A fitted model's guesses for known or invented materials.

At the ML-r2SCAN meta-GGA level, glassy silicon tungsten aluminum oxide (W/(Si+W+Al) = 0.14, Al/(Si+W+Al) = 0.14) (remark: a learned potential made the glass) shows a static dielectric constant of 4.7.